Output of a DFT surrogate (not first-principles results)

Cu with Cd in solid solution (500 K) | ML-r²SCAN | free energy of segregation to grain boundaries: -0.51 eV
Ag with Br in solid solution (900 K) | ML-r²SCAN | free energy of segregation to grain boundaries: -0.49 eV
Cu with I in solid solution (750 K) | ML-r²SCAN | free energy of segregation to grain boundaries: -1.27 eV
Mo with K in solid solution (450 K) | ML-r²SCAN | free energy of segregation to grain boundaries: -2.31 eV